Calculated results with some random noise added

[approximate HSE06] InGaZnO4 (P2/m), Si_Ga substitutional defect immediately neighbouring N occupying one O site, an ordered alloy: binding energy of the pair in charge state +2 = 0.47 eV
[approximate HSE06] Hf0.5Zr0.5O2 in hafnia's polar orthorhombic form, with Hf and Zr in alternate (001) planes, Ga_Hf-Ti_Hf pair: neutral-state association energy = 0.57 eV
[approximate HSE06] monoclinic HfO2 (P21/c), Sn on Hf's site next to interstitial H: transition level above valence band (-1/-3) = 4.26 eV
[approximate HSE06] wurtzite GaN (P63mc), substitutional carbon on the nitrogen sublattice next to magnesium at a gallium site: binding energy for all-neutral constituents = 0.94 eV
[approximate HSE06] 4H-SiC, F on C's site next to Ti on Si's site: defect-pair binding energy for F_C(+1) + Ti_Si(0) → F_C–Ti_Si(+1) = 0.98 eV
[approximate HSE06] baddeleyite (ZrO2), Ga-on-Zr substitution as a nearest neighbour of the La-on-Zr substitution (remark: the host may rearrange around Ga_Zr–La_Zr(0)): binding energy of the 0 complex = 1.86 eV
[approximate HSE06] orthorhombic Si2N2O, H_i interstitial beside P in place of one Si atom: energy of the 0/-2 transition above the valence band top = 4.81 eV
[approximate HSE06] α-Ge, complex of a single Ge vacancy and a single Ge vacancy at nearest-neighbour separation (remark: v_Ge–v_Ge(0) may not be converged): binding energy (positive if they attract) (v_Ge(0) + v_Ge(0) → v_Ge–v_Ge(0)) = 1.72 eV
[approximate r2SCAN] rock-salt TiC, N interstitial: rate-limiting migration barrier (in all three dimensions) = 3.08 eV
[approximate HSE06] sapphire (Al2O3), Mg on Al's site next to Si on Al's site: complex binding energy, Mg_Al(0) + Si_Al(+1) → Mg_Al–Si_Al(+1) = 0.05 eV
[approximate HSE06] β-Ga2O3 (C2/m), nearest-neighbor pair of Ge in place of one Ga atom and a Fe_Ga substitution: defect-pair binding energy for Fe_Ga(0) + Ge_Ga(+1) → Fe_Ga–Ge_Ga(+1) = -0.11 eV
[approximate HSE06] bixbyite In2O3, Zr on the In sublattice paired with an interstitial O atom at nearest-neighbour distance: binding energy (positive if they attract) (Fermi level at the host's own trapped hole's level) = -0.82 eV